Estimates for ideal, clean interfaces

Calculations on Pnma PtGe(011) on Fm-3m K2PtCl6(111) with ML-r²SCAN+rVV10 (remark: this method failed a lab check: work of separation) yield a work of separation of 0.53 J/m2. Calculations on SrTiO₃(100)/LiOH(001) with ML-r²SCAN+rVV10 yield a work of separation of 0.73 J/m2. With ML-r²SCAN+rVV10, we obtain for P6222 NbGe2(10-10) on P4mm PbTiO3(100) (remark: this method failed a lab check: work of separation) a work of separation of 1.84 J/m2. With ML-r²SCAN+rVV10, we obtain for Zn₃Mo₂O₉(001)/hexagonal CdSe(112̄0) a work of separation of 0.72 J/m2. With ML-r²SCAN+rVV10, we obtain for HfSi(210)/GeAsSe(001) (remark: this method failed a lab check: work of separation) a work of separation of 0.94 J/m2. With ML-r²SCAN+rVV10, we obtain for Rb₂O(100)/BaMg₂Sb₂(101̄1) a work of separation of 0.28 J/m2. Calculations on Fd-3m LaRh2(111) on Fd-3m LuIr2(111) with ML-r²SCAN+rVV10 yield a work of separation of 3.95 J/m2. With ML-r²SCAN+rVV10, we obtain for Ir(001) on a fluorite-structured CeO₂(110) substrate (remark: this method failed a lab check: a work of adhesion's change between two substrates) a work of separation of 2.07 J/m2. With ML-r²SCAN+rVV10, we obtain for Mo(100)/Cu₂HgSiTe₄(103) (remark: this method failed a lab check: work of separation) a work of separation of 3.33 J/m2. With ML-r²SCAN+rVV10, we obtain for RbNdO₂(101̄4)/AlSb(110) a work of separation of 0.65 J/m2. Calculations on Pm-3m TmMg(110) on Im-3m Fe(100) with ML-r²SCAN+rVV10 yield a work of separation of 3.12 J/m2. Calculations on trigonal La₂O₃(0001)/B₆O(101̄1) with ML-r²SCAN+rVV10 yield a work of separation of 2.68 J/m2. Calculations on Fm-3m Fe3Al(100) on Im-3m Ir3Ge7(100) with ML-r²SCAN+rVV10 yield a work of separation of 3.32 J/m2. With ML-r²SCAN+rVV10, we obtain for PtAl(110)/SrAs(101̄0) (remark: this method failed a lab check: work of separation) a work of separation of 1.96 J/m2. With ML-r²SCAN+rVV10, we obtain for Rh₂P(100)/BaMg₂As₂(0001) (remark: this method failed a lab check: work of separation) a work of separation of 2.32 J/m2. With ML-r²SCAN+rVV10, we obtain for LaBO₃(011)/trigonal GeO₂(101̄0) a work of separation of 1.82 J/m2.